Surrogate-model predictions

Formula; Space group; Case; Method; Remark; (0/−) acceptor level below the conduction band [eV]
SrSO4 (strontium sulfate); Pnma; O(i); ML-DD-RSH-CAM; further charges may be stable; 5.3
AsFeO3; C2/m; Cr on As's site; ML-r²SCAN with HSE06 band edges; further charges may be stable; 0.9
BiAsO3; P2_1/c; C(O); ML-HSE06; further charges may be stable; 1.9
ordered Ge0.5Si0.5; F-43m; Co(Ge); ML-r²SCAN with HSE06 band edges; further charges may be stable; 0.6
AlAsS3; C2/m; S(As); ML-HSE06; further charges may be stable; 1.3
Ca2BiVO6; Cmc21; C on Bi's site; ML-r²SCAN with HSE06 band edges; further charges may be stable; 1.3
CaZrSn2O7; C2; N(O); ML-HSE06; further charges may be stable; 2.6
MgTaO3F; P-1; Ta on Mg's site; ML-HSE06; further charges may be stable; 0.9
CaPt3O6; Cmmm; O vacancy; ML-HSE06; further charges may be stable; 0.7
RbTmO2; I-4; O(i); ML-r²SCAN with HSE06 band edges; "further charges may be stable; 4f levels left out"; 2.4
TaPdIn; F-43m; C(In); ML-HSE06; further charges may be stable; 0.3
V2O5·H2O; P1; native vanadium interstitial; ML-r²SCAN with HSE06 band edges; further charges may be stable; 0.6
AgP15; P-1; O on P's site; ML-HSE06; further charges may be stable; 0.5
WSeS (tungsten sulfoselenide); P-3m1; W-site vanadium; ML-HSE06; further charges may be stable; 1.2
ordered CuAlTe0.5Se1.5; C2; Ti(Al); ML-DD-RSH-CAM; further charges may be stable; 0.5
BeGeP2; I-42d; Be vacancy; ML-HSE06; further charges may be stable; 1.0
wurtzite-stannite Cu2MgSiS4; -; Al(Si); ML-r²SCAN with HSE06 band edges; further charges may be stable; 2.9
SiSe2 (silicon diselenide); P2_1/c; Al(Si); ML-r²SCAN+rVV10 with HSE06 band edges; further charges may be stable; 2.6
Zr3N4 (zirconium(IV) nitride); I-43d; Er(Zr); ML-r²SCAN with HSE06 band edges; "further charges may be stable; 4f levels left out"; 1.6
Al2SiO5; P-1; N(O); ML-r²SCAN with HSE06 band edges; further charges may be stable; 4.7
ScAs (scandium arsenide); F-43m; Se(As); ML-HSE06; further charges may be stable; 0.1
YTiCrAg2S8; C2; S vacancy; ML-r²SCAN with HSE06 band edges; further charges may be stable; 0.3
Ag2Al2TeSe3; C2; Rh on Al's site; ML-HSE06; further charges may be stable; 1.0
Ru2TiSn; Fm-3m; Ga(Sn); ML-HSE06; further charges may be stable; 0.7
SrAg2MgV2O8; P-3; Vac(Mg); ML-r²SCAN with HSE06 band edges; further charges may be stable; 3.6
BaCa5Te6; C2/m; K(Ba); ML-HSE06; further charges may be stable; 2.2
Sr4RhTaO8; Cmmm; N on O's site; ML-r²SCAN with HSE06 band edges; further charges may be stable; 2.6
CuAl3As2Se2; P-4m2; Cu vacancy; ML-HSE06; further charges may be stable; 1.9
MgCdTeSe; R3m; As on Se's site; ML-r²SCAN+rVV10 with HSE06 band edges; further charges may be stable; 1.6
WS2 (tungsten disulfide); P6_3/mmc; S(W); ML-HSE06; further charges may be stable; 0.7
AgGaOS; I2_12_12_1; V(Ag); ML-DD-RSH-CAM; further charges may be stable; 1.6
Sb2Te2Se; R-3m; N(Se); ML-HSE06; further charges may be stable; 0.4